Machine-learning estimates, not calculations

{"compound": "Na(100) on a WSe2(0001) substrate", "method": "estimated r2SCAN+rVV10", "remark": "this method failed a lab check: work of separation", "work of separation W_sep [J/m²]": 0.55}